Estimates for ideal, clean interfaces

Q: What does ML-r2SCAN+rVV10 give for a film of InI(010) on ZnSb2O6(100)?
A: The work per unit area to separate the interface into two free surfaces is 0.6 J/m².

Task: estimate the ML-r2SCAN+rVV10 result for a film of TiAl(101) on AgScO2(01-12) (remark: this method failed a lab check: work of separation).
Answer: work per unit area to separate the interface into two free surfaces 2.56 J/m²

Q: What does ML-r2SCAN+rVV10 give for a film of Si3Ge(110) [diamond structure (100)] on Si(100)?
A: The work per unit area to separate the interface into two free surfaces is 2.04 J/m².

Q: What does ML-r2SCAN+rVV10 give for a film of ScTe(10-13) on SrIn2P2(0001) (remark: this method failed a lab check: work of separation)?
A: The work per unit area to separate the interface into two free surfaces is 1.69 J/m².

Q: What does ML-r2SCAN+rVV10 give for a film of Ir3Si(101) on IrO2(101)?
A: The work per unit area to separate the interface into two free surfaces is 3.39 J/m².

Task: estimate the ML-r2SCAN+rVV10 result for Na(110) deposited on K2NiF4-type Sr2TiO4(001) (remark: this method failed a lab check: a work of adhesion's change between two substrates).
Answer: reversible work per unit area to separate the interface into two free surfaces 0.5 J/m²

Q: What does ML-r2SCAN+rVV10 give for a film of Ta(110) on CdBr2(0001) [4H polytype] (remark: this method failed a lab check: work of separation)?
A: The work per unit area to separate the interface into two free surfaces is 0.73 J/m².

Q: What does ML-r2SCAN+rVV10 give for a film of NbAs2(20-1) on HfS2(0001) (remark: this method failed a lab check: work of separation)?
A: The work per unit area to separate the interface into two free surfaces is 0.38 J/m².